Approximate values: calculated results with some random noise added.

Approximate DFT-r2SCAN migration barrier (within the (0 0 1) plane) for La hopping between interstitial positions in 4H-silicon carbide (q = +3): 2.5 eV.
Applied to C hopping between interstitial positions in zircon-type hafnium orthosilicate (q = +4), approximate DFT-HSE06 gives the migration barrier (along [0 0 1]) as about 2.15 eV.
With approximate DFT-r2SCAN, the migration barrier (within the (0 0 1) plane) for Sn migration by the interstitial mechanism in La2O3 (P-3m1, hexagonal, charge 0) is 1.09 eV.
When O hopping between interstitial positions in 4H-silicon carbide (q = -2) is treated with approximate DFT-r2SCAN, the migration barrier (within the (0 0 1) plane) is about 2.98 eV.
